Within ML-r2SCAN+rVV10, WC(10-10) with an IrSi(010) overlayer (remark: this method failed a lab check) is found to have a work of separation of 4.0 J/m².
Within ML-r2SCAN+rVV10, ZnO2(001) (I4/mmm) with a Ti(10-10) overlayer (remark: this method failed a lab check) is found to have a work of separation of 7.0 J/m².
Within ML-r2SCAN+rVV10, Fm-3m NbN(100) on P63/mmc Be(10-11), fit 4 (remark: this method failed a lab check) is found to have a work of separation of 2.1 J/m².
Bi(01-12) with a ThTe(110) overlayer was studied in ML-r2SCAN+rVV10 (remark: this method failed a lab check), where its work of separation equals 1.2 J/m².
Within ML-r2SCAN+rVV10, P6/mmm YCu5(11-21) on P42/mnm MgF2(101) (remark: this method failed a lab check) is found to have a work of separation of 0.9 J/m².
Within ML-r2SCAN+rVV10, CdAs2(110) with a ZnSiN2(100) overlayer (remark: this method failed a lab check) is found to have a work of separation of 1.1 J/m².
Pm-3m AuZn(100) on P63/mmc Pr(0001) was studied in ML-r2SCAN+rVV10 (remark: this method failed a lab check), where its work of separation equals 3.1 J/m².
Ge3N4(10-10) with a ZnSiO3(100) overlayer was studied in ML-r2SCAN+rVV10 (remark: this method failed a lab check), where its work of separation equals 2.1 J/m².
P63/mmc Hf(10-11) on P21/c LaVO4(010) was studied in ML-r2SCAN+rVV10 (remark: this method failed a lab check), where its work of separation equals 2.4 J/m².
Bi2Se3(0001) with a CuAu(110) overlayer was studied in ML-r2SCAN+rVV10 (remark: this method failed a lab check), where its work of separation equals 0.9 J/m².
Within ML-r2SCAN+rVV10, Si(110) with a BaTe2(101) overlayer (remark: this method failed a lab check) is found to have a work of separation of 1.3 J/m².
Li3TaO4(001) with an InSbS3(001) overlayer was studied in ML-r2SCAN+rVV10 (remark: this method failed a lab check), where its work of separation equals 0.4 J/m².
Pm-3m TmMg(100) on P21/c ZrO2(11-1) was studied in ML-r2SCAN+rVV10 (remark: this method failed a lab check), where its work of separation equals 2.0 J/m².
Within ML-r2SCAN+rVV10, P3121 GaAsO4(0001) on P63/mmc Nb2InC(0001) (remark: this method failed a lab check) is found to have a work of separation of 3.5 J/m².
Li3P(10-10) with an YCu5(0001) overlayer, lattice match 4 was studied in ML-r2SCAN+rVV10 (remark: this method failed a lab check), where its work of separation equals 1.2 J/m².
Within ML-r2SCAN+rVV10, Fe2B(101) with a MgSiAs2(101) overlayer (remark: this method failed a lab check) is found to have a work of separation of 2.3 J/m².